Estimates for ideal, clean interfaces

TiSi₂ (010) (Cmcm)/GdAlO₃ (100) stack
functional: ML-estimated r2SCAN+rVV10
remark: this method failed a lab check: work of separation
work of separation: 1.8 J/m²

VIr₃ (100)/cubic CdS (100) stack
functional: ML-estimated r2SCAN+rVV10
remark: this method failed a lab check: work of separation
work of separation: 3.07 J/m²

Se (101̄0)/AgScSe₂ (101̄0) stack
functional: ML-estimated r2SCAN+rVV10
work of separation: 0.3 J/m²

ZrRh₃ (111)/W₅Si₃ (101) stack
functional: ML-estimated r2SCAN+rVV10
work of separation: 4.78 J/m²

Ni₂Si (001)/RuO₂ (100) stack
functional: ML-estimated r2SCAN+rVV10
work of separation: 2.89 J/m²

P4/mbm Hf3Si2(111) on P4/mbm RbAlF4(100)
functional: ML-estimated r2SCAN+rVV10
remark: this method failed a lab check: work of separation
work of separation: 0.95 J/m²

Fd-3m ZnGa2O4(110) on Fd-3m MgRh2O4(110)
functional: ML-estimated r2SCAN+rVV10
work of separation: 2.97 J/m²

Cu (111)/CoPt (100) stack
functional: ML-estimated r2SCAN+rVV10
work of separation: 3.68 J/m²

Cd (0001) bonded to FeB-structured HfSi (210)
functional: ML-estimated r2SCAN+rVV10
remark: this method has passed no lab check, and failed one on pairs that react
work of separation: 1.48 J/m²

HfGe₂ (010)/YPd₃ (100) stack
functional: ML-estimated r2SCAN+rVV10
work of separation: 3.44 J/m²

Cs (110)/MgCl₂ (0001) stack
functional: ML-estimated r2SCAN+rVV10
remark: this method failed a lab check: work of separation
work of separation: 0.3 J/m²

Ti₂O (0001)/SrCaGe (100) stack
functional: ML-estimated r2SCAN+rVV10
remark: this method failed a lab check: work of separation
work of separation: 1.33 J/m²

Mg (0001)/RbNdS₂ (101̄4) stack
functional: ML-estimated r2SCAN+rVV10
remark: this method failed a lab check: work of separation
work of separation: 0.42 J/m²

Pd₃Sn (110)/SrNb₄O₆ (001) stack
functional: ML-estimated r2SCAN+rVV10
work of separation: 1.63 J/m²

Pd (100)/orthorhombic SrZrO₃ (101) stack
functional: ML-estimated r2SCAN+rVV10
remark: this method failed a lab check: work of separation
work of separation: 1.54 J/m²

β-W (100)/Ti (0001) stack
functional: ML-estimated r2SCAN+rVV10
work of separation: 5.42 J/m²

HoTe (100)/CuCrO₂ (11̄02) stack
functional: ML-estimated r2SCAN+rVV10
remark: this method failed a lab check: work of separation
work of separation: 1.28 J/m²

P-3m1 MgBr2(0001) on Pmn21 Cu2HgSiSe4(010)
functional: ML-estimated r2SCAN+rVV10
work of separation: 0.22 J/m²

Pm-3m LaCd(100) on Cmc21 Cs2S3(010)
functional: ML-estimated r2SCAN+rVV10
remark: this method failed a lab check: work of separation
work of separation: 2.37 J/m²

Pm-3m Ba3SnO(110) on Pm-3m TmMg(110)
functional: ML-estimated r2SCAN+rVV10
work of separation: 0.97 J/m²

MoO₃ (100)/MnSe (100) stack
functional: ML-estimated r2SCAN+rVV10
work of separation: 0.81 J/m²

AlN (101̄0)/NaHF₂ (011̄2) stack
functional: ML-estimated r2SCAN+rVV10
work of separation: 1.6 J/m²

Cs₂S₃ (010)/Si (110) stack
functional: ML-estimated r2SCAN+rVV10
work of separation: 0.5 J/m²

Pm-3n V3Sn(111) on Fm-3m Co2MnSi(111)
functional: ML-estimated r2SCAN+rVV10
work of separation: 5.41 J/m²

TiO₂ (101) (I4₁/amd)/MgNb₂O₆ (100) stack
functional: ML-estimated r2SCAN+rVV10
work of separation: 0.98 J/m²

TiSi₂ (021) (Cmcm)/SrCN₂ (112̄0) stack
functional: ML-estimated r2SCAN+rVV10
remark: this method failed a lab check: work of separation
work of separation: 0.94 J/m²

TiSi₂ (010) (Fddd)/SrMg₂Sb₂ (101̄1) stack
functional: ML-estimated r2SCAN+rVV10
remark: this method failed a lab check: work of separation
work of separation: 1.1 J/m²

P63/mmc Zr(10-11) on Fm-3m Rh2P(111)
functional: ML-estimated r2SCAN+rVV10
work of separation: 3.91 J/m²

Co₂B (110)/Cu (110) stack
functional: ML-estimated r2SCAN+rVV10
work of separation: 4.08 J/m²

NaYS₂ (101̄4)/BiSe₂ (100) stack
functional: ML-estimated r2SCAN+rVV10
work of separation: 0.58 J/m²

As (0001)/Bi₂O₂Se (101) stack
functional: ML-estimated r2SCAN+rVV10
remark: this method failed a lab check: work of separation
work of separation: 0.35 J/m²

P63/mmc Nb2GaC(0001) on P-3m1 SrMg2Sb2(0001)
functional: ML-estimated r2SCAN+rVV10
remark: this method failed a lab check: work of separation
work of separation: 2.2 J/m²